Surrogate-model predictions

Task: estimate the estimated r²SCAN result for diffusion of interstitial As in anatase titania in I41/amd, tetragonal (charge state +3).
Answer: migration barrier 1.39 eV